| crystal | symmetry | method | result |
|---|---|---|---|
| Ba2Cu2Rh3 | C2/m | ML-r2SCAN meta-GGA | plasma frequency 2.58 eV |
| MoPt6Zn | P4/mmm | ML-r2SCAN meta-GGA | plasma frequency 3.10 eV |
| NbNiSe5 | Cmcm | ML-r²SCAN+rVV10 | plasma frequency 3.10 eV |
| ZnIn16Pt3 | P21/c | ML-r2SCAN meta-GGA | plasma frequency 4.52 eV |
| Y2Ni6GaB | R-3m | ML-r2SCAN meta-GGA | plasma frequency 2.68 eV |
| MgNiSn2 | Cmcm | ML-r2SCAN meta-GGA | plasma energy in r2SCAN 4.94 eV |
| Ba2SrSiO | P4/mmm | ML-r2SCAN meta-GGA | plasma frequency 0.61 eV |
| Y2Pt8Sb | Amm2 | ML-r2SCAN meta-GGA | plasma frequency 3.40 eV |